# A fitted model's guesses for materials that may not exist

- Ca2PtN2 (space group I4/mmm): ML-r²SCAN hole mass 1.09 m_e
- SnAsO4 (space group P21/c): ML-r²SCAN hole mass 2.81 m_e
- Sr2Sc2O5 (space group Imma): ML-r²SCAN hole mass 1.36 m_e
- Sr3O2(OH)2 (space group I-4): ML-r²SCAN+rVV10 hole mass 5.3 m_e
- Ga3IO8 (space group Cmmm): ML-r²SCAN hole mass 1.78 m_e
- K2Pu2Mg2MoO12 (space group P21/c): ML-r²SCAN hole mass 13.6 m_e
- Gd2Mg2O5 (space group P-1): ML-r²SCAN hole mass 2.94 m_e
- Rb2HfI6 (space group Fm-3m): ML-r²SCAN+rVV10 hole mass 0.96 m_e
- TlRhGeSeS3 (space group R-3): ML-r²SCAN hole mass 1.17 m_e
- barium indate (space group Ama2): ML-r²SCAN+U hole mass 1.03 m_e
- Tl2ZnB2O5 (space group C2/c): ML-r²SCAN hole mass 2.88 m_e
- SrCsBr2Cl (space group P21/m): ML-r²SCAN+rVV10 hole mass 4.6 m_e
- Sr2RhTaO6 (space group C2/m): ML-r²SCAN+U hole mass 2.61 m_e
- La6SiP2O16 (space group P-1): ML-r²SCAN hole mass 6.7 m_e
- K3NpO4(OH)2 (space group Pccn): ML-r²SCAN hole mass 7.6 m_e
- Fr2Mg3F8 (space group C2/m): ML-r²SCAN hole mass 8.9 m_e
- W3Se2S4 (space group Cm): ML-r²SCAN hole mass 0.80 m_e
- ScIn(NbO4)2 (space group I-4m2): ML-r²SCAN+U hole mass 2.90 m_e
- MgZr3InSi7N15 (space group P21/m): ML-r²SCAN hole mass 1.99 m_e
- tin(IV) sulfate (space group P-3): ML-r²SCAN+rVV10 hole mass 9.8 m_e
- In4H6NF9 (space group R3m): ML-r²SCAN+rVV10 hole mass 3.9 m_e
- GaAl2(TaO4)3 (space group C2): ML-r²SCAN hole mass 3.18 m_e
- PbTa2Xe5F22 (space group Fmmm): ML-r²SCAN hole mass 3.5 m_e
- CaMgSn2O6 (space group R3): ML-r²SCAN hole mass 6.4 m_e
- CoI2·2H2O (space group C2/m): ML-r²SCAN+U+rVV10 hole mass 1.38 m_e
- RbSrUBr6 (space group P-31c): ML-r²SCAN+U+rVV10 hole mass 43 m_e
- FeZrF7 (space group Cmc21): ML-r²SCAN+U hole mass 12.7 m_e
- BaLaCuTiO6 (space group Pma2): ML-r²SCAN+U hole mass 0.99 m_e
- Rb2NaHfOF5 (space group P-1): ML-r²SCAN hole mass 13.7 m_e
- NiSn2O5 (space group P21/m): ML-r²SCAN+U hole mass 5.1 m_e
- H9C3N2O3 (space group P21/c): ML-r²SCAN+rVV10 hole mass 11.8 m_e
- Cs4Mg3Cd3Te8 (space group I222): ML-r²SCAN+rVV10 hole mass 1.34 m_e